# A fitted model's guesses for materials that may not exist (not first-principles results)

With ML-DFT (r2SCAN), we obtain for the (100) surface of Hf2CoH5 [P4/ncc] a work function of 3.80 eV.